crystal; space group; case; method; remark; charge-state transition level (0/-) referenced to the VBM [eV]
lithium gallium silicide (LiGa₆Si); Cmc2₁; vacancy on the Si sublattice; ML-r2SCAN with HSE06 band edges; further charges may be stable; 0.47
maricite-type AgMgVO₄; -; F-on-O substitution; ML-r2SCAN with HSE06 band edges; further charges may be stable; 3.62
La2O3; Ia-3; Pr on La's site; ML-PBE0; "further charges may be stable; 4f levels left out"; 5.10
Ag₂CaSnSeS₃; Cm; F-on-S substitution; ML-r2SCAN+rVV10 with HSE06 band edges; further charges may be stable; 0.86
barium orthoarsenate; R3̄m; Cl-on-O substitution; ML-r2SCAN with HSE06 band edges; further charges may be stable; 3.69
scandia; C2/m; C-on-O substitution; ML-r2SCAN with HSE06 band edges; further charges may be stable; 2.63
thorium nitride fluoride; P4/nmm; Y-on-Th substitution; ML-DFT-HSE06; further charges may be stable; 0.31
silver zinc gallium sulfide (AgZn₂GaS₄); I4̄2m; Ag antisite on the Zn site; ML-DFT-HSE06; further charges may be stable; 0.54
Ba3Fe2O6; I4/mmm; N on O's site; ML-r2SCAN with HSE06 band edges; further charges may be stable; 1.84
MoTe2; P-6m2; N on Te's site; ML-DFT-HSE06; further charges may be stable; 0.57
Zn₂GeSiP₄; I4̄; Li-on-Zn substitution; ML-r2SCAN with HSE06 band edges; further charges may be stable; 0.02
BaTeS3; Pnma; As on S's site; ML-DFT-HSE06; further charges may be stable; 1.39
titanium rhodium iridium arsenide (Ti₂RhIrAs₂); Pm; C-on-As substitution; ML-DD-RSH-CAM; further charges may be stable; 0.29
Tl₄GeC₄; P6₃mc; B-on-C substitution; ML-r2SCAN with HSE06 band edges; further charges may be stable; 0.14
RbCdCl3; Pnma; Pd on Cd's site; ML-r2SCAN+rVV10 with HSE06 band edges; further charges may be stable; 3.71
cadmium telluride; F4̄3m; Nb-on-Te substitution; ML-r2SCAN+rVV10 with HSE06 band edges; further charges may be stable; 0.91
VO(PO4); P4/n; Si on V's site; ML-DFT-HSE06; further charges may be stable; 1.34
Sr₇Zr(BO₃)₆; R3̄; vacancy on the B sublattice; ML-r2SCAN with HSE06 band edges; further charges may be stable; 2.30
lead tin oxide (Pb₆SnO₈); F4̄3m; C-on-O substitution; ML-DFT-HSE06; further charges may be stable; 1.89
Ag₂In₂Se₃S; C2; Cl-on-S substitution; ML-DFT-HSE06; further charges may be stable; 1.34
In₂Si₃Hg₅P₁₀Se₁₀S₁₀; P1̄; N-on-S substitution; ML-r2SCAN with HSE06 band edges; further charges may be stable; 0.57
Ag₂CdGeTeSe₃; Cm; C-on-Te substitution; ML-DFT-HSE06; further charges may be stable; 0.29
cesium cadmium telluride (Cs₆Cd₆Te₁₁); P1; Cd antisite on the Cs site; ML-r2SCAN+rVV10 with HSE06 band edges; further charges may be stable; 1.02
plutonium hafnium oxide (PuHf₃O₈); P1̄; Y-on-Pu substitution; ML-DD-RSH-CAM; further charges may be stable; 1.60